Surrogate-model predictions

monoclinic hafnium dioxide (P2_1/c, monoclinic), Te-N pair (Te_O–N_O) by ML-DFT-HSE06 -> association energy (> 0 is attractive) for (N_O-Te_O)^3+ formed from N_O^1+ + Te_O^2+ 2.43 eV